Rough figures, taken from calculations and perturbed at random

Y2O3 (space group Ia-3), Sc migration by the vacancy mechanism, bixbyite, on Y's site, paired with a vacancy of Y, charge -3 | approximate r2SCAN | migration barrier (in all three dimensions) 2.98 eV
monoclinic HfO<sub>2</sub> (space group P2<sub>1</sub>/c), V<sub>O</sub>-mediated S<sub>O</sub> diffusion, charge state +2 | approximate HSE06 | migration barrier (within the (1 0 0) plane) 2.34 eV
Pt (space group Fm-3m), N migration by the interstitial mechanism, fcc | approximate r2SCAN | migration barrier (in all three dimensions) 2.14 eV